Predictions of a model fitted to DFT for materials that may not exist (not first-principles results):

* monoclinic AsBi2PSc4 [P2/m]: ML-r²SCAN+rVV10 interband ε2 (0.75 eV) 10.9
* Ce4Ga3Fe9O24 [P1]: ML-r²SCAN+U distance to the next conduction band of its spin 0.04 eV
* triclinic Cl6Ga2HgIn2 [P-1]: ML-r²SCAN+rVV10 shifted to the HSE06 gap estimated onset above band gap 0.206 eV
* BaBi4Sb2O12 [Cc]: ML-DFT (r2SCAN) widest phonon gap 13 cm-1
* monoclinic GdK3O8P2 [P2_1/m]: ML-r²SCAN shifted to the HSE06 gap onset of direct absorption at 1 per μm 6.91 eV
* Ca4YO(CO3)3 [Cm]: ML-DFT (r2SCAN) largest thickness coupling k2 2.79 %
* tetragonal Ca2Ni6P5 [I4/mmm]: ML-DFT (r2SCAN) unscreened plasma energy of free electrons 4.15 eV
* triclinic Ca2La2MgO12Zr3 [P1]: ML-DFT (r2SCAN) largest clamped film e31f 0.58 C/m²